## hexagonal NbSe2(0001) on top of trigonal BiPO4(10-10)
ML-r²SCAN+rVV10 with HSE06 band edges results
remark: this method failed a lab check
n-type SBH: 2.2 eV